Estimated by a model fitted to DFT

{"formula": "HfH2(101) on ScAl3C3(0001)", "xc": "surrogate r2SCAN+rVV10", "remark": "this method failed a lab check: work of separation", "separation work [J/m2]": 1.46}